Values estimated by a neural network for materials that may not exist

ML-DFT-r2SCAN run on NaBiW2O8 (space group P2/c), (010) surface finished: ionization potential = 6.93 eV
ML-r2SCANh run on Mg16Sn8Si8P31N (space group P1) finished: ΔE_f = -0.47 eV per atom
ML-DFT-HSE06 run on Zn2MoO4 (space group Fddd, #70), (103)-oriented surface, from the bulk band edges finished: ionization potential = 5.87 eV
ML-DFT-r2SCAN run on Cs2Ta4O11 (space group P6_3/mmc, #194), interchange of one Cs atom and one Ta atom, charge: 0 finished: E_f (close antisite pair) = 6.44 eV
ML-r2SCAN with HSE06 band edges run on Ni2Ge/SiGe (001) Schottky junction (remark: this method failed a lab check) finished: n-type SBH = 0.70 eV
ML-DFT-r2SCAN run on Cs14BeAl7Ag7F44 (space group Fm-3m, #225) finished: bulk modulus B_0 = 44.2 GPa
ML-r2SCAN+rVV10 run on Sn(OHTe)2 (space group P-1, #2) finished: m_h* = 0.53 mₑ
ML-DD-RSH-CAM with spin-orbit coupling run on In9Si6As5Se18S12 (space group P-31c, #163) finished: predicted energy band gap = 1.97 eV
ML-BEEF-vdW, on RPBE's structures run on Au2SiSb (space group P-6m2), (10-10) surface finished: adsorption energy ΔE_ads of HCOO calculated with the BEEF-vdW functional = -1.29 eV
ML-r2SCAN+U run on Ti4Co2Ir2PtS12 (space group Cm) (remark: without LO-TO splitting) finished: highest phonon wavenumber at q = 0 (without LO–TO splitting) = 421 cm-1
ML-DFT-r2SCAN run on Sb6Zn7 (space group R-3m, #166) finished: direction-averaged coefficient of linear thermal expansion (CLTE) at 300 K = 15.9 ×10⁻⁶ K⁻¹
ML-r2SCAN+rVV10 run on BaSn2Te3 (space group Pmc2_1, #26) finished: ΔE_f = -0.84 eV per atom
ML-r2SCAN+rVV10, from the Fermi surface run on KHf5Pt2Se2S10 (space group P-3, #147) finished: average plasma frequency = 1.84 eV
ML-DFT-HSE06 run on C20H28Ag2N4O10Se2 (space group P-1, #2) finished: predicted energy band gap = 3.68 eV
ML-r2SCAN+rVV10 run on LaYNi2Te5 (space group C2), neutral La vacancy, La-rich finished: formation enthalpy = 5.51 eV
ML-r2SCAN+U run on Ba2OCl3 (space group Pnma, #62) finished: m_h* = 12.8 mₑ